Estimated by a model fitted to DFT

crystal, functional, remark, work of separation [J/m²]
HfSi(001)/Pm(0001), ML-predicted r²SCAN+rVV10, -, 2.51
NbAs2(001)/AlF3(01-12), ML-predicted r²SCAN+rVV10, this method failed a lab check: work of separation, 0.94
Ca(111) coating on fluorite-structured ThO2(111), ML-predicted r²SCAN+rVV10, this method failed a lab check: a work of adhesion's change between two substrates, 0.98
hexagonal CdSe(11-20)/LiH(100), ML-predicted r²SCAN+rVV10, -, 0.29
Pm-3m YPt3(100) on P63/mmc MgMoN2(10-12), ML-predicted r²SCAN+rVV10, this method failed a lab check: work of separation, 2.89
ScNi2(111)/WC(10-10), ML-predicted r²SCAN+rVV10, -, 4.81
Cd(0001) coating on rock salt-structured VC(001), ML-predicted r²SCAN+rVV10, "this method has passed no lab check, and failed one on pairs that react", 1.05
TiSe(10-10)/Pt3Ge(101), ML-predicted r²SCAN+rVV10, -, 2.07
Ag2F(01-11)/K2S(110), ML-predicted r²SCAN+rVV10, this method failed a lab check: work of separation, 0.95
Im-3m K(110) on P63/mmc Nb2AlC(0001), ML-predicted r²SCAN+rVV10, -, 0.98
P63/mmc CrSb(10-10) on P-6m2 TaN(10-10), ML-predicted r²SCAN+rVV10, -, 1.91
CuAu(110)/Pb(100), ML-predicted r²SCAN+rVV10, -, 1.7
SrSb2O6(10-12)/rhombohedral LaAlO3(01-12), ML-predicted r²SCAN+rVV10, -, 2.09
KO(111)/orthorhombic BiVO4(010), ML-predicted r²SCAN+rVV10, -, 0.47
ZrRh3(110)/Dy2O3(110), ML-predicted r²SCAN+rVV10, this method failed a lab check: work of separation, 2.41
NbRh3(110)/Nb2Se(100), ML-predicted r²SCAN+rVV10, -, 3.24
NbSe3(001)/PbF2(111), ML-predicted r²SCAN+rVV10, this method failed a lab check: work of separation, 0.31
BaWO4(101)/K2PtS2(001), ML-predicted r²SCAN+rVV10, -, 0.71
PtTe(0001)/TiSi2(010) (Cmcm), ML-predicted r²SCAN+rVV10, -, 1.75
PbTi3O7(001)/SrTiN2(001), ML-predicted r²SCAN+rVV10, -, 1.64
KI(100)/LaCuOS(001), ML-predicted r²SCAN+rVV10, -, 0.52
tetragonal YSi2(001)/Fe3Al(110), ML-predicted r²SCAN+rVV10, -, 3.16
MgI2(0001)/cubic CdS(110), ML-predicted r²SCAN+rVV10, -, 0.19
Ta2C(0001)/Y5Ge3(0001), ML-predicted r²SCAN+rVV10, -, 3.38